Estimates from a network trained on simulations.

With ML-r2SCAN+SOC, we obtain for C8H7N3S2 in P212121 a spin splitting ΔCB of 0.0 meV. Calculations on K5AuP2 in P63/mmc with ML-r2SCAN+SOC yield a spin splitting ΔCB of 0.0 meV. With ML-r2SCAN+SOC, we obtain for Ba10CuB5N12 in P-1 a spin splitting ΔCB of 0.0 meV. With ML-r2SCAN+SOC, we obtain for KNaGeTeN6 in P21/c a spin splitting ΔCB of 0.0 meV.